orthorhombic Ga₂Sr₃P₄ (Aem2, #39) by ML-r2SCAN meta-GGA (remark: without LO-TO splitting) => highest phonon wavenumber at q = 0 (without LO–TO splitting) 342 cm-1
Yb2GeS4 (P21/m) by ML-r²SCANh (remark: without LO-TO splitting) => highest phonon wavenumber at q = 0 (without LO–TO splitting) 414 cm-1
Nd3ScI9F3 (Cmcm) by ML-r²SCAN+rVV10 (remark: without LO-TO splitting) => highest phonon wavenumber at q = 0 (without LO–TO splitting) 381 cm-1
tetragonal ZnCu₂GeS₄ (I4̄2m, #121) by ML-HSE06 hybrid DFT (remark: without LO-TO splitting) => highest phonon wavenumber at q = 0 (without LO–TO splitting) 393 cm-1
orthorhombic AuK₂CsO₂ (Pnma, #62) by ML-r2SCAN meta-GGA (remark: without LO-TO splitting) => highest phonon wavenumber at q = 0 (without LO–TO splitting) 576 cm-1
monoclinic C₁₀H₁₆MgO₁₄ (P2/m, #10) by ML-r²SCAN+rVV10 (remark: without LO-TO splitting) => highest phonon wavenumber at q = 0 (without LO–TO splitting) 3603 cm-1
tetragonal V₂Lu₄CaO₁₂ (I4/m, #87) by ML-r2SCAN meta-GGA (remark: without LO-TO splitting) => highest phonon wavenumber at q = 0 (without LO–TO splitting) 827 cm-1
orthorhombic Y₁₃Al₃O₂₄ (Ima2, #46) by ML-r2SCAN meta-GGA (remark: without LO-TO splitting) => highest phonon wavenumber at q = 0 (without LO–TO splitting) 810 cm-1
cubic Al₂CaO₄ (Fd3̄m, #227) by ML-r²SCAN+U (remark: without LO-TO splitting) => highest phonon wavenumber at q = 0 (without LO–TO splitting) 772 cm-1
tetragonal CuCrZrSb₄O₁₆ (P4₂nm, #102) by ML-r2SCAN meta-GGA (remark: without LO-TO splitting) => highest phonon wavenumber at q = 0 (without LO–TO splitting) 850 cm-1
Al7Si3Ni3B3N16 (P21) by ML-r2SCAN meta-GGA (remark: without LO-TO splitting) => highest phonon wavenumber at q = 0 (without LO–TO splitting) 1141 cm-1
rhombohedral AlZr₂Li₃Sr₄O₁₀ (R3m, #160) by ML-r2SCAN meta-GGA (remark: without LO-TO splitting) => highest phonon wavenumber at q = 0 (without LO–TO splitting) 805 cm-1